TaCaAs2 (R-3m, no. 166) was studied in ML-DFT-r2SCAN, where its estimated band gap equals 0.00 eV.